Estimates, from a fitted model

Table. ML-estimated enthalpy of formation ΔH_f [eV/atom].
TlI₃ = -0.34
OSi₃ = -0.75
BaAl₂Se₄ = -1.56
Co₁.₆Ni₅.₄ = -0.04
Mn₀.₀₉Pd₀.₉₁ = -0.13
CeIn₂.₇₅Cd₀.₂₅ = -0.51
monoclinic Ca₃Ge₂O₇ (P2₁/c) = -2.79
PPtF₉ = -2.12